Surrogate-model predictions

I4/mmm BaO2(001) on P21/c SrNb2O6(010) | ML-predicted r²SCAN+rVV10 | work of separation W_sep 0.67 J m⁻²
P63/m LaBr3(10-10) on P4/nmm NaMgAs(101) | ML-predicted r²SCAN+rVV10 | work of separation W_sep 0.43 J m⁻²
C2/c Pd5B2(100) on Pnma ZrGe(010) | ML-predicted r²SCAN+rVV10 | work of separation W_sep 3.16 J m⁻²
Pmn21 TaIrTe4(001) on Fm-3m ThN(111) | ML-predicted r²SCAN+rVV10 | work of separation W_sep 1.9 J m⁻²
R-3m RbErS2(0001) on I4/mmm Ba3In2O6(001) | ML-predicted r²SCAN+rVV10 | work of separation W_sep 0.28 J m⁻²
Td-TaIrTe4(001) grown on cubic DyH2(111) | ML-predicted r²SCAN+rVV10 | work of separation W_sep 1.19 J m⁻²
rhombohedral TlBiS2(01-12) grown on cubic Si(111) | ML-predicted r²SCAN+rVV10 | work of separation W_sep 1.61 J m⁻²
orthorhombic PtSi(011) grown on orthorhombic Ag2SO4(001) | ML-predicted r²SCAN+rVV10 (remark: this method failed a lab check: work of separation) | work of separation W_sep 1.67 J m⁻²
cubic AlAs(100) grown on tetragonal LaOF(001) | ML-predicted r²SCAN+rVV10 | work of separation W_sep 1.23 J m⁻²
P63/mmc LaSeF(10-10) on P4/nmm TmOI(001) | ML-predicted r²SCAN+rVV10 | work of separation W_sep 0.14 J m⁻²
monoclinic TiO(201) grown on cubic CsF(100) | ML-predicted r²SCAN+rVV10 (remark: this method failed a lab check: work of separation) | work of separation W_sep 1.21 J m⁻²
bcc V(100) grown on cubic Laves phase PrPt2(111) | ML-predicted r²SCAN+rVV10 | work of separation W_sep 3.54 J m⁻²
C2/m Ta2Te3(20-1) on Fm-3m Ir2P(111) | ML-predicted r²SCAN+rVV10 | work of separation W_sep 1.1 J m⁻²
Pnma Sb2Se3(100) on Ibam SiSe2(110) | ML-predicted r²SCAN+rVV10 | work of separation W_sep 0.17 J m⁻²
cementite-type Cr3C(011) grown on hexagonal Ru(10-10) | ML-predicted r²SCAN+rVV10 | work of separation W_sep 6.12 J m⁻²
fcc Ag(100) grown on rhombohedral Sr2NBr(0001) | ML-predicted r²SCAN+rVV10 (remark: this method failed a lab check: work of separation) | work of separation W_sep 0.43 J m⁻²
P4/mbm Hf3Ge2(110) on Fm-3m KCl(110) | ML-predicted r²SCAN+rVV10 (remark: this method failed a lab check: work of separation) | work of separation W_sep 0.61 J m⁻²
hexagonal Cr2AlC(0001) grown on rhombohedral YOF(0001) | ML-predicted r²SCAN+rVV10 (remark: this method failed a lab check: work of separation) | work of separation W_sep 0.82 J m⁻²
hcp Lu(10-11) grown on orthorhombic Ba3P4(110) | ML-predicted r²SCAN+rVV10 (remark: this method failed a lab check: work of separation) | work of separation W_sep 2 J m⁻²
B2 TiTc(110) grown on cubic PdCu3(110) | ML-predicted r²SCAN+rVV10 | work of separation W_sep 3.86 J m⁻²
Os(0001) on Al-ended LiAlO2(101) (γ-LiAlO2 structure) | ML-predicted r²SCAN+rVV10 (remark: this method failed a lab check: a work of adhesion's change between two substrates) | work of separation W_sep 1.72 J m⁻²
cubic Sc3InN(110) grown on cubic ZrO2(110) | ML-predicted r²SCAN+rVV10 (remark: this method failed a lab check: work of separation) | work of separation W_sep 2.63 J m⁻²
Pbcn Rh2O3(001) on Fm-3m LiCl(100) | ML-predicted r²SCAN+rVV10 | work of separation W_sep 0.8 J m⁻²
orthorhombic MgTi2O5(001) grown on zinc-blende ZnTe(110) | ML-predicted r²SCAN+rVV10 | work of separation W_sep 0.42 J m⁻²
orthorhombic NiGe(001) grown on cubic Mo3Ga(100) | ML-predicted r²SCAN+rVV10 | work of separation W_sep 3.63 J m⁻²
hexagonal Ru(10-11) grown on hexagonal ZrB2(10-11) | ML-predicted r²SCAN+rVV10 | work of separation W_sep 4.57 J m⁻²
monoclinic Pt3Si(110) grown on orthorhombic Cr3C2(001) | ML-predicted r²SCAN+rVV10 | work of separation W_sep 4.24 J m⁻²
Pca21 CoAsS(010) on Pnma Ba3GeO(010) | ML-predicted r²SCAN+rVV10 | work of separation W_sep 1.2 J m⁻²
orthorhombic Ru2Si(100) grown on orthorhombic Bi2GeO5(100) | ML-predicted r²SCAN+rVV10 (remark: this method failed a lab check: work of separation) | work of separation W_sep 2.67 J m⁻²
fcc Ag(111) grown on L12 VRh3(100) | ML-predicted r²SCAN+rVV10 | work of separation W_sep 3.3 J m⁻²
hexagonal HfB2(10-11) grown on tetragonal PbF4(001) | ML-predicted r²SCAN+rVV10 (remark: this method failed a lab check: work of separation) | work of separation W_sep 4.09 J m⁻²
tetragonal Pd4S(100) grown on cubic FeNi3(111) | ML-predicted r²SCAN+rVV10 | work of separation W_sep 3.46 J m⁻²